Surrogate-model predictions

Crystal; Space group; Case; Functional; Binding energy (EF = Ev + Eg/2, > 0 is attractive) [eV]
monoclinic HfO2; P21/c; Cd on Hf's site next to Mo on Hf's site; ML-HSE06; 0.9